Estimates for ideal, clean interfaces

When orthorhombic Nb3B4(101)/trigonal Ac2O3(0001) is calculated with estimated r2SCAN+rVV10 (remark: this method failed a lab check: work of separation), the W_sep is 2.01 J/m².

We ran estimated r2SCAN+rVV10 on Cmcm Hf3AlN(021) on I4/mcm TiSb2(101) and found that its W_sep is 2.76 J/m².